Output of a DFT surrogate for real and hypothetical materials

ML-HSE06 run on ordered ZnGe0.5Si0.5N2 (space group I-4, No. 82) finished: high-frequency dielectric constant ε∞ = 4.9
ML-r2SCAN run on Cs3Cu3P2 (space group R-3m) finished: high-frequency dielectric constant ε∞ = 6.3
ML-r2SCAN+U and HSE06 run on Na6Mn4Cd2CoCl20 (space group R-3m) finished: high-frequency dielectric constant ε∞ = 2.8
ML-HSE06 run on C10H13NO (space group P21, No. 4) finished: high-frequency dielectric constant ε∞ = 2.7
ML-HSE06 run on Gd2W4O15 (space group P21/c) finished: high-frequency dielectric constant ε∞ = 3.1
ML-r2SCAN+U and HSE06 run on MnSc2O4 (space group Fd-3m, No. 227) finished: high-frequency dielectric constant ε∞ = 3.9
ML-HSE06 run on Ba2LaHfAg3S7 (space group C2, No. 5) finished: high-frequency dielectric constant ε∞ = 6.0
ML-r2SCAN run on AgNbO2F2 (space group P21/c, No. 14) finished: high-frequency dielectric constant ε∞ = 4.1
ML-HSE06 run on MgMo2O7 (space group P21, No. 4) finished: high-frequency dielectric constant ε∞ = 2.7
ML-HSE06 run on LaPO4 (space group P6222) finished: high-frequency dielectric constant ε∞ = 2.7
ML-r2SCAN and r2SCAN+rVV10 run on Y9InAg10Te4S28 (space group Imma) finished: high-frequency dielectric constant ε∞ = 9
ML-HSE06, on the structure from r2SCAN+U run on CaPrFeO4 (space group Cmc21, No. 36) finished: high-frequency dielectric constant ε∞ = 4.4
ML-r2SCAN run on SbF3 (space group P6322, No. 182) finished: high-frequency dielectric constant ε∞ = 2.7
ML-r2SCAN run on RbSmSiO4 (space group Pnma, No. 62) finished: ε_elec from r2SCAN = 3.0
ML-HSE06 run on Gd7Ta5Ti4O31 (space group Cmc21, No. 36) finished: high-frequency dielectric constant ε∞ = 4.5
ML-HSE06 run on BaBiF6 (space group P42/mcm, No. 132) finished: high-frequency dielectric constant ε∞ = 2.4
ML-r2SCAN+U and HSE06 run on Cs3ScO3 (space group C2/m, No. 12) finished: high-frequency dielectric constant ε∞ = 3.1
ML-r2SCAN run on ZnBe2S3 (space group Cc) finished: high-frequency dielectric constant ε∞ = 5.2
ML-PBE0 run on Y5LaSi6O21 (space group P-1, No. 2) finished: high-frequency dielectric constant ε∞ = 3.1
ML-PBEsol+U run on FeGe2PtW3O15 (space group P1, No. 1) finished: high-frequency dielectric constant ε∞ = 6.4
ML-r2SCAN run on LiN3 (space group C2/m, No. 12) finished: high-frequency dielectric constant ε∞ = 2.7
ML-HSE06 run on RbNa2Ag3SbAs (space group P-1) finished: high-frequency dielectric constant ε∞ = 9
ML-r2SCAN run on RbTlF4 (space group Pbcm) finished: high-frequency dielectric constant ε∞ = 2.4
ML-HSE06 run on CuMg2NiO4 (space group Imma, No. 74) finished: high-frequency dielectric constant ε∞ = 4.1